Estimated by a model fitted to DFT

When NbGe2(0001) grown on tetragonal HfO2(001) is calculated with ML-estimated r2SCAN+rVV10 (remark: this method failed a lab check: work of separation), the ideal work of separation is 1.5 J m⁻².